ML estimates for materials that may not exist

We ran ML-RPBE on the (0001) surface of CoNi3 (P63/mmc) and found that its adsorption energy of CO by RPBE is -1.40 eV.

We ran ML-RPBE on a Mg2Nb3AlVO12(100) slab (C2/c, No. 15) and found that its adsorption energy of H by RPBE is 0.10 eV.